The numbers that follow are not calculations or measurements: all are machine-learned estimates of what the specified method would give. Some random noise has been added.

We report the ML-predicted DFT-HSE06 binding energy (positive if they attract) (between neutral defects) for Re on Ge's site next to Sc on Ge's site in zinc-blende SiGe (F-43m, an ordered alloy) as 0.6 eV.
The ML-predicted DFT-HSE06 prediction for the pairing energy (energy released on pairing) for neutral defects of interstitial Nb next to interstitial W in BN (F-43m) is 4.07 eV.
The entry for a vacancy of O next to As on Zn's site in wurtzite ZnO (P63mc) records the ML-predicted DFT-HSE06 association energy (positive = bound) for neutral pair from neutral constituents as 0.9 eV.
Using ML-predicted DFT-HSE06, we find that the pair binding energy (neutral pair from neutral constituents, > 0 is attractive) for a Cu interstitial complexed with a Cl interstitial in diamond cubic Si (Fd-3m) is about -0.2 eV.
We report the ML-predicted DFT-r2SCAN interfacial segregation energy for one Ti atom in an interstitial position at the interface between amorphous Ga2O3 and Ge(001) (remark: an idealized interface; a learned potential made the glass) as -6.7 eV.
According to ML-predicted DFT-r2SCAN, the interface segregation energy for Ta at an interstitial site placed at the Ni2Ge-on-Si(110) interface (remark: an idealized interface) equals about -2.4 eV.
The complex binding energy (neutral pair from neutral constituents, positive means attraction) for a zinc substitutional on titanium neighboring silver in an interstitial position in rutile TiO2, according to ML-predicted DFT-HSE06, is 3.5 eV.
If you need the binding energy of the complex (isolated defects minus complex) for neutral defects for Re on Si's site next to interstitial Ta in diamond cubic Si (Fd-3m), ML-predicted DFT-HSE06 gives 2.3 eV.
The ML-predicted DFT-HSE06 prediction for the stepwise interstitial binding energy of an extra Mn atom between lattice sites added to the Sn4V complex in diamond-cubic Ge (Fd-3m) (remark: all defects neutral) is 1.6 eV.
At the ML-predicted DFT-r2SCAN level, the best-site segregation energy for Bi occupying one Si site at the boundary between SiGe(001) and a film of ZrPt3 (relaxed from COD 1522858) (remark: an idealized interface) is 0.0 eV.
Next is Rh(111) on ZnO(10-10) (wurtzite structure) with P at 10.9 atoms per nm² between them (remark: not checked against measurements), where ML-predicted DFT-r2SCAN puts the work of adhesion (energy per area to part the interface into relaxed surfaces, leaving the impurity where the energy is lower) at 0.5 J m⁻².
Using ML-predicted DFT-r2SCAN, we find that the segregation energy (final minus initial energy as the dopant leaves the semiconductor interior for the best interface site) for Pd at an interstitial site at the interface between amorphous Ta0.8B0.2O2.3 and Si3Ge(001) (remark: an idealized interface; a learned potential made the glass) is about -0.5 eV.
Here the pairing energy (neutral pair from neutral constituents, positive = bound) for a hafnium interstitial next to a hafnium interstitial (Hf_i–Hf_i) in diamond cubic Si (Fd-3m, No. 227) is given by ML-predicted DFT-HSE06 as 1.5 eV.
ML-predicted DFT-r2SCAN | Ni(111) in contact with ZrSiO4(101) (zircon structure) across an interface containing a sheet density of 3.4e14 Cl atoms per cm² (remark: not checked against measurements) | impurity-modified work of separation | 0.0 J m⁻²
Going by ML-predicted DFT-HSE06, the binding energy (positive if they attract) (between neutral defects) for a pair made of Mn incorporated on the Ge sublattice and N incorporated on the Ge sublattice (Mn_Ge–N_Ge) in zinc-blende Si0.5Ge0.5 (ordered alloy structure) should be 1.8 eV.
For the E_bind (positive if bound) for neutral pair from neutral constituents of Ga_Zr–W_i in ZrSiO4 (#141), ML-predicted DFT-HSE06 yields about 6.5 eV.
In the case of the interface between Pb(111) and B-terminated VB2(0001) (aluminium diboride structure) containing Ti at 5.8 atoms per nm² (remark: not checked against measurements), the impurity-modified work of separation from ML-predicted DFT-r2SCAN is 1.91 J m⁻².
This section concerns interstitial B added to a single ZnV defect in α-Ge, whose trap binding energy (last interstitial only, all species neutral, positive if trapped) in ML-predicted DFT-HSE06 is about 5.1 eV.
